Machine-learning estimates (not first-principles results):

[ML-r²SCAN] As3 Hf4 Te1 (space group Cmmm): bulk modulus B = 119 GPa
[ML-r²SCAN] Al1 Cr1 Cu1 (space group P4/nmm): bulk modulus B = 124 GPa
[ML-r²SCAN] Si3 Yb4 Zn3 (space group P4/mmm): bulk modulus B = 65 GPa
[ML-r2SCAN+U+rVV10] Cu1 F3 O1 (space group P-1): bulk modulus B = 31 GPa
[ML-r²SCAN] LiTi4Sr5C8Sb2 (space group R-3m): bulk modulus B = 81 GPa
[ML-GGA-PBEsol] Au3 Pd4 Zn1 (space group P4/mmm): bulk modulus B = 180 GPa
[ML-r²SCAN] Al3 Be10 Ni16 Rh12 Ti3 (space group P63/mmc): bulk modulus B = 215 GPa
[ML-r2SCAN+rVV10] Bi2ClF5 (space group P21/m): bulk modulus B = 61 GPa